# Predictions of a model fitted to DFT for real and hypothetical materials

ML-r2SCAN gives Al4Rh2CoY (R-3m, #166) a bulk modulus of 122 GPa.